Surrogate-model predictions

As(0001) [R$\bar{3}$m] on NaF(100) [Fm$\bar{3}$m] by surrogate r2SCAN+rVV10 (remark: this method failed a lab check: work of separation) -> work of separation 0.24 J/m²
Mo$_3$B$_2$(201) [P4/mbm] on MgRh$_2$O$_4$(110) [Fd$\bar{3}$m] by surrogate r2SCAN+rVV10 (remark: this method failed a lab check: work of separation) -> work of separation 3.96 J/m²